Machine-learning estimates for real and hypothetical materials.

compound  space group  functional  r2SCAN-calculated gap in the absence of spin-orbit effects [eV]
orthorhombic Ba1 In3 O7 Y1  Pna21  ML-r2SCAN meta-GGA  2.2